Formula  Theory  Remark  Unrelaxed work of separation [J/m²]
crystalline Mo3NbC4/amorphous Al2O3, with 2 O/nm² at the interface  ML-r2SCAN meta-GGA  a learned potential made the glass  2.25
HfLa/amorphous Al2O3, with 7 O/nm² at the interface  ML-r2SCAN meta-GGA  a learned potential made the glass  2.64
crystalline V3TiN4 on amorphous SiO2  ML-r2SCAN meta-GGA  a learned potential made the glass  0.62
Ta3Pt/amorphous SiO2  ML-r2SCAN meta-GGA  a learned potential made the glass  2.05
crystalline Ta3Ni/amorphous Al2O3  ML-r2SCAN meta-GGA  a learned potential made the glass  3.27
crystalline HfTlN2 on amorphous ZrO2  ML-r2SCAN meta-GGA  a learned potential made the glass  1.92
Sc3Nb/amorphous ZrO2  ML-r2SCAN meta-GGA  a learned potential made the glass  4.83
AgAl/amorphous HfO2  ML-r2SCAN meta-GGA  a learned potential made the glass  1.73
TiSi/amorphous Al2O3  ML-r2SCAN meta-GGA  a learned potential made the glass  1.76
IrNb/amorphous HfSiO4  ML-r2SCAN meta-GGA  a learned potential made the glass  2.04
largely disordered BeMo/amorphous ZrO2, with 4.5 O/nm² at the interface  ML-r2SCAN meta-GGA  a learned potential made the glass  3.00
crystalline Hf3NbN4/amorphous SiO2  ML-r2SCAN meta-GGA  a learned potential made the glass  0.56
WSr/amorphous ZrO2  ML-r2SCAN meta-GGA  a learned potential made the glass  2.73
Al3Mn on amorphous Al2O3  ML-r2SCAN meta-GGA  a learned potential made the glass  1.34
largely disordered Hf3Al/amorphous HfO2, with 2 O/nm² at the interface  ML-r2SCAN meta-GGA  a learned potential made the glass  3.80
Nb3Ba on amorphous Al2O3  ML-r2SCAN meta-GGA  a learned potential made the glass  1.94
largely disordered Cr3Al/amorphous ZrO2  ML-r2SCAN meta-GGA  a learned potential made the glass  3.05
RuSb/amorphous HfO2  ML-r2SCAN meta-GGA  a learned potential made the glass  0.20
Bi3Os/amorphous Al2O3  ML-r2SCAN meta-GGA  a learned potential made the glass  0.14
largely disordered Ca3V on amorphous Al2O3 with 4.5 O/nm² between them  ML-r2SCAN meta-GGA  a learned potential made the glass  2.83
MoTa on amorphous Al2O3  ML-r2SCAN meta-GGA  a learned potential made the glass  2.65
crystalline PtTa/amorphous HfO2, with 7 O/nm² at the interface  ML-r2SCAN meta-GGA  a learned potential made the glass  3.30
LaSr/amorphous HfO2, with 2 O/nm² at the interface  ML-r2SCAN meta-GGA  a learned potential made the glass  3.06
Ca3W on amorphous ZrO2  ML-r2SCAN meta-GGA  a learned potential made the glass  3.43